# ML estimates (not calculations)

ML-r²SCAN run on BaNi₉P₅ [P6₃/mmc, no. 194] finished: E_f = -0.7 eV per atom
ML-r²SCAN with HSE06's shift run on amorphous Se₀.₃₇Sb₀.₂₉Te₀.₂₉Ag₀.₀₅ (remark: a learned potential made the glass; this method failed a lab check) finished: estimated Tauc band gap = 0.8 eV
ML-r²SCAN run on GaN (0001̄) covered by Zr₅Pb₃ finished: areal energy density of the interface = 0.3 J m-2
ML-r²SCAN run on NaSn [I41/acd] finished: K0 = 21 GPa
an ML model of the study of adsorption in HSE06+D4 (starting from r²SCAN's structures) run on (111) ScV₂O₆ surface [C2/m, no. 12] finished: ΔE_ads of H (HSE06-D4) = -0.8 eV
ML-DD-RSH-CAM run on P₂TeS₆ [R3, no. 146], fluorine at the sulfur position (remark: further charges may be stable) finished: transition level ε(+/0) measured from the VBM = 1.1 eV
ML-r²SCAN+rVV10 run on Pbcn Mo₂C (010) on a R3̄c AlF₃ (112̄0) substrate, lattice match 3 (remark: this method failed a lab check) finished: ideal work of separation = 1.2 J m-2
ML-r²SCAN run on Hf₂₁TlC₁₄Sb₁₃N [R3, no. 146] finished: shear modulus of elasticity = 32 GPa
an ML model of the study of adsorption in HSE06 (starting from r²SCAN+rVV10's structures) run on (102) Sr₃La₂Ge₅Ir₂Rh₃ surface [P4/nmm, no. 129] finished: energy of adsorption of HCOO from the Heyd–Scuseria–Ernzerhof (HSE06) functional = -3.1 eV
ML-r²SCAN run on Ti [P6/mmm], dilute Sn solute finished: dissolution energy from the elemental solute = -1.1 eV
ML-r²SCAN run on Sc3Cu2Ga3 [Cmcm] finished: E_f = -0.6 eV per atom
ML-r²SCAN+rVV10 run on amorphous Hf₀.₅₈Zr₀.₃₈W₀.₀₄Ox (remark: a learned potential made the glass) finished: E_form = -3.6 eV per atom
ML-r²SCAN+rVV10 with HSE06 band edges run on I4̄2d AgAlS₂ (101)/R3̄c Al₂O₃ (011̄2) heterostructure, lattice match 3 finished: valence band offset of AgAlS₂ with respect to Al₂O₃ = 3.1 eV
ML-r²SCAN+rVV10 run on BeGaPTe [R3m, no. 160] finished: εs = 10
ML-HSE run on KMgH3 [Pm-3m] finished: estimated energy gap = 3.8 eV
ML-r²SCAN+rVV10 with HSE06 band edges run on monolayer Bi2Se3 on Ti(11-20) (remark: this method failed a lab check) finished: electron Schottky barrier = -0.5 eV
an ML model of a dielectric-dependent hybrid+SOC run on interface of SrSnO₃ with BaₓPb₁₋ₓTiO₃ (x = 0.5) (substrate: LaSc₀.₇₅In₀.₂₅O₃(001)) (remark: this method failed a lab check) finished: valence band offset of SrSnO₃ with respect to Ba₀.₅Pb₀.₅TiO₃ = -1.4 eV
ML-r²SCAN run on interface between crystalline VC and a-HfO₂, with 7 O/nm² at the interface (remark: a learned potential made the glass) finished: work per unit area to separate the interface without relaxation = 3.3 J m-2
ML-r²SCAN run on Ge (001) covered by ErGa₂ finished: areal energy density of the interface = 0.4 J m-2
ML-r²SCAN run on Ag2HfTiO5 [Cmcm] finished: estimated energy gap = 2.0 eV
ML-r²SCAN run on P impurity in HCP Co at T = 600 K finished: free energy of solute segregation to grain boundaries = -0.8 eV
ML-r²SCAN run on KLaNi₄Si₄ [P4/mmm, no. 123] finished: K0 = 54 GPa
ML-r²SCAN on a learned potential's paths run on Sc₂TaCO₂ [P6₃/mmc, no. 194], oxygen diffusing interstitially, path: the easiest finished: migration energy barrier = 1.4 eV
ML-r²SCAN run on interface between crystalline CoAlN₂ and a-Al₂O₃, with 4.5 O/nm² at the interface (remark: a learned potential made the glass) finished: work per unit area to separate the interface without relaxation = 3.2 J m-2